Cs2MnRh2S6 (C2/m); ML-r2SCAN shifted to the HSE06 gap; limiting efficiency of a 0.5-micrometre-thick solar cell based on the direct absorption spectrum 27.5 %